crystal, space group, theory, incompressibility [GPa]
triclinic C₅H₁₁Cl₂O₃V, "P-1, No. 2", ML-r2SCAN+rVV10, 13.1
triclinic C₂Cr₄KNaO₁₄, "P-1, No. 2", ML-r2SCAN+U, 33.5
triclinic C₁₀H₁₀ClN₃O₂S, "P-1, No. 2", ML-r2SCAN+rVV10, 13.4
orthorhombic CoRu₃Sc₄, "Cmm2, No. 35", ML-r2SCAN, 130